Compound  Space group  Theory  Cohesive energy with SOC [eV per atom]
BaRuSn2Si  I4mm  ML-DFT (r2SCAN)  4.13
ordered ScZn2As1.5P0.5  P-4m2  ML-DFT (r2SCAN)  3.23
YMoHf2  P4/mmm  ML-DFT (r2SCAN)  5.41
Sc3TiHg2Te4Pd6  Pmn21  ML-DFT (r2SCAN)  3.97
KPbPS4  P21/m  ML-r2SCAN+rVV10  3.46
Y2Mn3Al  P63/mmc  ML-DFT (r2SCAN)  3.81
Ca2In6SnAu6  P4/nmm  ML-DFT (r2SCAN)  3.27
YCoIr  Imma  ML-DFT (r2SCAN)  5.61